{"formula": "MnP3Si2", "sg": "Imm2, orthorhombic", "case": "(Mn_Si + Si_Mn) defect complex, charge: 0", "xc": "ML-DFT-r2SCAN", "close anti-site pair energy [eV]": 1.94}
{"formula": "CoCu2O5Sc", "sg": "Pc, monoclinic", "xc": "ML-r²SCAN+U", "shear modulus [GPa]": 62}